Machine-learning estimates, not calculations

fcc Al(100)/α-CdP₂(100) stack; surrogate r2SCAN+rVV10 (remark: this method failed a lab check: work of separation); work per unit area to separate the interface into two free surfaces: 0.86 J/m^2
trigonal CaMg₂As₂(101̄1)/tetragonal PbTiO₃(100) stack; surrogate r2SCAN+rVV10; work per unit area to separate the interface into two free surfaces: 1.37 J/m^2
Al(111)–Ti-terminated Ti₅Si₃(101̄1) (Mn5Si3 type) interface; surrogate r2SCAN+rVV10 (remark: this method has passed no lab check, and failed one on pairs that react); reversible work per unit area to separate the interface into two free surfaces: 2.97 J/m^2
Ba(110)–LaScO₃(100) (orthorhombic perovskite type) interface; surrogate r2SCAN+rVV10 (remark: this method failed a lab check: a work of adhesion's change between two substrates); reversible work per unit area to separate the interface into two free surfaces: 0.84 J/m^2
P63/mmc ZrNi3(10-10) on P6/mmm TiB2(10-11); surrogate r2SCAN+rVV10; work per unit area to separate the interface into two free surfaces: 4.53 J/m^2
hcp Tl(0001)/orthorhombic YSi(111) stack; surrogate r2SCAN+rVV10; work per unit area to separate the interface into two free surfaces: 1.15 J/m^2
oP₁₀-CrB₄(101)/cubic ZrC(100) stack; surrogate r2SCAN+rVV10; work per unit area to separate the interface into two free surfaces: 3.18 J/m^2
orthorhombic PtGe(011)/tetragonal TaO₂(100) stack; surrogate r2SCAN+rVV10; work per unit area to separate the interface into two free surfaces: 0.65 J/m^2
fcc Ag(110)/cubic ErNiSb(110) stack; surrogate r2SCAN+rVV10 (remark: this method failed a lab check: work of separation); work per unit area to separate the interface into two free surfaces: 1.86 J/m^2
hexagonal Hf(0001)/tetragonal La₂Pd₂O₅(110) stack; surrogate r2SCAN+rVV10 (remark: this method failed a lab check: work of separation); work per unit area to separate the interface into two free surfaces: 3.98 J/m^2
rhombohedral Zr₃O(101̄1)/cubic MgS(100) stack; surrogate r2SCAN+rVV10 (remark: this method failed a lab check: work of separation); work per unit area to separate the interface into two free surfaces: 1.22 J/m^2
cubic LaPt₂(110)/cubic CdTe(110) stack; surrogate r2SCAN+rVV10 (remark: this method failed a lab check: work of separation); work per unit area to separate the interface into two free surfaces: 1.25 J/m^2